Estimates from a network trained on simulations for materials that may not exist (not calculations):

- Li2O2 in P6_3/mmc, no. 194, Cl atom occupying an O lattice site (Cl(O)): ML-r²SCAN with HSE06 band edges (remark: further charges may be stable) (-/0) CTL above the VBM 2.0 eV
- Li5Ni2Cr5O12 in C2, no. 5, neutral O vacancy (V(O)), O-rich: ML-r²SCAN+U formation energy 5.3 eV
- Sc2NiGe2 in C2/m, no. 12: ML-r²SCAN plasma energy ħω_p 2.7 eV
- MgAu2O4 in I4_1/a, no. 88: ML-r²SCAN (remark: without LO-TO splitting) top zone-centre optical mode 646 1/cm
- Ti3Pt5–ZnO(000-1) interface: ML-r²SCAN specific interface energy γ_i -0.6 J/m²
- Ca16Si17N34 in F-43m, Ca migration by the vacancy mechanism, path: the easiest: ML-r²SCAN on a learned potential's paths migration barrier E_m 2.0 eV
- Li9Y3Zr2CN10 in R-3m, no. 166: ML-r²SCAN (remark: without LO-TO splitting) top zone-centre optical mode 1579 1/cm
- SrGeTeO6 in P-6c2, no. 188: ML-r²SCAN static dielectric constant κ 9